Surrogate-model predictions

Formula  Method  Remark  Work of separation [J/m²]
P63/mmc Re(10-11) on Pm-3m PaIr3(100)  ML-r²SCAN+rVV10  -  5.9
tetragonal Co₂B(101) deposited on cubic AgCl(100)  ML-r²SCAN+rVV10  this method failed a lab check: work of separation  1.6
orthorhombic Pd₃S(001) deposited on rhombohedral Ag₃AsSe₃(112̄0)  ML-r²SCAN+rVV10  this method failed a lab check: work of separation  1.7
rhombohedral RbTmO₂(101̄1) deposited on tetragonal SrMoO₄(101)  ML-r²SCAN+rVV10  -  0.7
tetragonal HgCdTe₂(001) [zincblende (100)] deposited on rhombohedral Ba₂PCl(101̄4)  ML-r²SCAN+rVV10  -  0.7
hexagonal MnAs(101̄0) deposited on hexagonal TlInS₂(0001)  ML-r²SCAN+rVV10  this method failed a lab check: work of separation  0.4
tetragonal Ba₂OTe(001) deposited on tetragonal BaHCl(001)  ML-r²SCAN+rVV10  -  0.2
cubic ScS(100) deposited on cubic GaP(100)  ML-r²SCAN+rVV10  this method failed a lab check: work of separation  1.3
orthorhombic LaAsTe(100) deposited on cubic AlAs(100)  ML-r²SCAN+rVV10  -  1
cubic MgAu(110) deposited on orthorhombic LaGaO₃(001)  ML-r²SCAN+rVV10  this method failed a lab check: work of separation  1.5
Pm-3m PdCu3(110) on Fm-3m YB12(110)  ML-r²SCAN+rVV10  -  3.5
Fd-3m YRh2(110) on C2/c SrAl4O7(001)  ML-r²SCAN+rVV10  this method failed a lab check: work of separation  1.9